To the reader: each result here is what a machine-learned model estimates the named functional would give, not a calculation or measurement. Some random noise has been added.

Our ML-estimated DFT (r2SCAN) estimate of the relaxed work of separation (cost per unit area of detaching the film, with the impurity on the more favourable face) for β-gallia-type Ga2O3(100) coated with Pt(111), with N at a coverage of 0.31 ML at the boundary (remark: not checked against measurements) is about 0.1 J m⁻².
If you need the relaxed work of adhesion for Cu(001) on polar orthorhombic hafnia-type HfO2(110) with Al at 1/3 monolayer coverage where the two meet (remark: this method failed a lab check: a work of adhesion's change between two substrates), ML-estimated r²SCAN+rVV10 gives 2.6 J m⁻².
This section concerns Tl(0001) deposited over H at a dose of 2.9e14 cm^-2 on Zr-terminated Zr2SnC(0001) (remark: this method has passed no lab check, and failed one on pairs that react), whose relaxed separation work (lower of the values for leaving the impurity on the film or on the substrate) in ML-estimated r²SCAN+rVV10 is 2.1 J m⁻².
With ML-estimated r²SCAN+rVV10, the relaxed adhesion energy (work per area to split the interface, minimized over which surface keeps the impurity) for the In(101)/SrO(001) junction incorporating B at a dose of 1.3e15 cm^-2 (remark: this method failed a lab check: a work of adhesion's change between two substrates) is about 1.5 J m⁻².
Question: For Ru(0001) on LiF(001) with N at 1/3 monolayer coverage where the two meet (remark: this method failed a lab check: a work of adhesion's change between two substrates), what is the relaxed work of separation (cost per unit area of detaching the film, with the impurity on the more favourable face) in ML-estimated r²SCAN+rVV10? Answer: 0.4 J m⁻².
We consider CuPd(110) bonded to Hf-terminated SrHfO3(101) with F at 10.5 atoms per nm² in between (remark: not checked against measurements), for which the ML-estimated DFT (r2SCAN) relaxed interfacial work of separation is 1.19 J m⁻².
